Estimated by a model fitted to DFT

Within ML-estimated DFT-HSE06, Au on Si's site next to S on C's site in 4H-SiC (P63mc) is found to have a pairing energy (positive means attraction) for neutral defects of 5.51 eV.

Within ML-estimated DFT-HSE06, Cd on Hf's site next to Sn on Hf's site in monoclinic HfO2 (P21/c) (remark: shallow levels aren't counted) is found to have a trap level E$_{t}$ − E$_{v}$ (-2/-4) of 4.86 eV.